Approximate values: calculated results with some random noise added.

Result for the SrPd2(100)/MnGa(001) interface, approximate r²SCAN+rVV10 level, work of separation W_sep: about 2.55 J m⁻².
Property: metastable E_CBM - E(0/−); system: substitutional Hf on the Si site paired with substitutional Ge on the Si site in β-silicon nitride (#176); approximate HSE06 value: about 0.87 eV.
In the approximate r2SCAN description of Sn_Ga or Sn_In at the In0.5Ga0.5P/GaAs(001) interface (0.78×10¹⁴ per cm²), the energy of segregation to the interface from within GaAs is 0.0 eV.
Our approximate HSE06 + spin-orbit coupling estimate of the CBO (second layer − the first layer) for the GaAs0.3125Sb0.6875/InP interface, strained to InP (001) is -0.1 eV.
Approximate HSE06 | Al on Zr's site next to N on O's site in HfZrO4 (Pc, an ordered alloy) | pair binding energy (neutral defects, isolated defects minus complex) | about 1.32 eV
